At the ML-DFT-HSE06 level, a CdZn2S3(010) slab (space group Cc) (from the bulk band edges) shows an ionization potential (IP) of 6.68 eV.
According to ML-DFT-HSE06, FeHfO3 (space group Pnma) has an optical dielectric constant of 4.66.